Learned estimates of DFT results for materials that may not exist.

Q: What does ML-rev-vdW-DF2 give for SAs2Te2 (space group R-3m)?
A: The predicted bandgap energy is 0.40 eV.

Task: estimate the ML-r2SCAN result for SrBaZn2Sb2 (space group C2/m).
Answer: shear modulus 25.3 GPa

Task: estimate the ML-HSE06 result for the (011) surface plane of magnesium orthosilicate (Mg2SiO4) (space group Pbca) (from the bulk band edges).
Answer: ionization potential 6.86 eV

Q: What does ML-r²SCAN+rVV10 give for non-crystalline Al2O3-CaO-B2O3 (molar ratio 34.1:48.5:17.4) (remark: a learned potential made the glass)?
A: The ΔEf is -3.14 eV per atom.

Task: estimate the ML-r2SCAN result for Ti5Fe6IrO22 (space group R-3m).
Answer: shear modulus 83 GPa

Q: What does ML-r2SCAN give for the (100) surface plane of YAlCo2 (space group Cmcm)?
A: The work function is 3.83 eV.

Q: What does ML-r²SCAN+rVV10 give for the (001) surface plane of Cs2CaSn2S4 (space group C2/m)?
A: The ionization potential is 2.86 eV.

Q: What does ML-r2SCAN give for Zn5Al3 (space group Fddd)?
A: The shear modulus is 24.1 GPa.